Estimates, from a fitted model

Columns: ML-estimated Debye temperature [K]; ML-estimated volume per atom [Å³/atom]
CuSn₂Ge₄: 253, 21.3
NaGe₂Sb₂: 203, 27.1
Fe₀.₈Rh₀.₀₆Co₀.₉₄Sb [F-43m]: 331, 15.91
LaCd₃.₈₄Mg₀.₁₆P₁₂: 311, 21.5
K0.18Ba0.82ReO3: 393, 13.66
Cu₄GaV: 353, 12.64
SrCa₂Lu₀.₇₅Pd₂.₂₅As₃: 237, 21.9
V₀.₂₃Ta₀.₇₇: 253, 17.25
ScO₄Pt₃: 331, 12.01
Ba₇Te₄IrO₂₁: 308, 14.78
Mn₃N: 484, 10.94
Sr₂Lu₂NiGe₂N₂: 280, 19.39
FePO₃: 490, 11.43
LaTmTe: 188, 30.7
Ti₄.₉₅Sn₀.₀₅S₄: 483, 16.08
HoNb₂Si₃: 459, 17.13
DyAlSi₀.₇₅Ge₀.₂₅: 391, 19.58
CaAl4: 361, 21.1
TbPIr: 269, 17.93
EuMg₂In₂: 221, 27.0
Hf₀.₅₈Nb₀.₄₂: 161, 20.6
germanium diphosphide (GeP₂): 346, 18.50
Ag₀.₉₇Li₀.₀₃LuSn: 255, 22.6
NaAlGe₂O₆: 579, 10.94